Estimates from a network trained on simulations for materials that may not exist (not first-principles results):

## Tb2NiB4Se10 (P21/c)
ML-r²SCAN+U and HSE06 results
optical permittivity ε_opt: 8.1

## YScO2(O2) (P21/m)
ML-DFT-HSE06 results
optical permittivity ε_opt: 3.78

## Zn2Cu3AgGe2Te4S4 (P-1)
ML-DFT-HSE06 results
optical permittivity ε_opt: 8.8

## AuIrO2 (R-3m)
ML-DFT-r2SCAN results
ε∞ (r2SCAN): 11.3

## MoReON3H2 (Pm)
ML-DFT-HSE06 results
optical permittivity ε_opt: 9.1

## Ba2TaNbAg2S8 (P1)
ML-r²SCAN and r²SCAN+rVV10 results
optical permittivity ε_opt: 5.92

## Sr2Sb2S5 (P21/m)
ML-r²SCANh results
optical permittivity ε_opt: 6.27

## NaReSiO6 (C2/c)
ML-DFT-r2SCAN results
optical permittivity ε_opt: 3.46